Crystal & Symmetry & Case & Method & Work function Φ [eV] \\
\hline
AgNbZr$_{2}$(211) & #225 & - & ML-DFT (r2SCAN) & 3.63 \\
MgSi & Cmcm & (110) surface & ML-DFT (r2SCAN) & 3.22 \\
Co$_{2}$TiMg(001) & #123 & - & ML-DFT (r2SCAN) & 3.39 \\
TiMoCo$_{2}$(210) & #225 & - & ML-DFT (r2SCAN) & 4.03 \\